# Properties predicted by machine learning for materials that may not exist (not calculations)

crystal  space group  theory  electron Frohlich coupling
C13H11ClN2OPt  P-1  ML-r2SCAN  2.61